Crystal & Symmetry & Case & Functional & Result \\
\hline
tetragonal La$_3$PSe$_2$ & No. 139 & - & ML-r²SCAN & ω$_p$ 4.45 eV \\
triclinic LaCoN$_2$ & No. 2 & (110)-oriented surface, from the bulk band edges & ML-HSE & IP 3.36 eV \\
orthorhombic Ca$_2$YNi$_2$AlO$_7$ & No. 46 & - & ML-r²SCAN+U & valence-band hole effective mass 1.02 m₀ \\
NbCo4Al5 & P4/mmm & neutral Al vacancy, Al-rich & ML-r²SCAN & E$_{form}$ 2.99 eV \\